A fitted model's guesses for materials that may not exist (not first-principles results)

At the ML-DFT (r2SCAN) level, orthorhombic BaInAgAl2 (Imm2) shows an E_form of -0.32 eV atom⁻¹.
At the ML-DFT (r2SCAN) level, Ag and Si on each other's sites in Ag2SiS3 (Cmc21) (charge: 0) shows an antisite pair formation energy (nearby sites) of 2.71 eV.
According to ML-r²SCAN+U, triclinic Cr2UO6 (P1) has a compression modulus of 178 GPa.
At the ML-r²SCAN+rVV10 with HSE06 band edges level, YF3 (010) (β-YF3 structure) covered by Ag (111) shows a barrier height ΦBn of 3.78 eV.
At the ML-DFT (LDA) level, a (201) slab of cubic Ti6IrY (Pm-3) shows a work function of 3.81 eV.
At the ML-DFT (r2SCAN) level, tetragonal Hf3Ir5B2 (P4/mbm) shows a plasma frequency ωp of 3.94 eV.
At the ML-DFT-PBEsol level, tetragonal Y2Fe7Ni16Pt6 (P4/mmm) shows an electron-phonon resistivity at 300 K of 11.2 μΩ-cm.
At the ML-r²SCAN+rVV10 level, Fm-3m KH(100) on Fm-3m MgO(100) (remark: this method failed a lab check) shows a W_sep of 0.36 J/m^2.
According to an ML model of the study of a defect (r²SCAN, against HSE06's band edges, with one trapped carrier's self-interaction removed), Na on Zn's site in ZnSnN2 (Pna21) (remark: further charges may be stable) has a defect formation energy at mid-gap under the most favorable growth conditions of 2.54 eV.
At the ML-r²SCAN+U level, Sr2CoSbWO9 (P4/mmm) (at 300 K) shows a phonon thermal conductivity of the isotopically pure crystal of 4.6 W m⁻¹ K⁻¹.
According to ML-DFT (r2SCAN), tetragonal YMg2In (P4/mmm) has a shear modulus G of 34.0 GPa.
According to an ML model of a dielectric-dependent hybrid + SOC, β-AlGaO3/β-Al0.5In0.25Ga1.25O3 on β-Al1.5Ga0.5O3(001) (remark: this method failed a lab check) has a conduction band lineup (β-Al0.5In0.25Ga1.25O3 measured from β-AlGaO3) of -0.88 eV.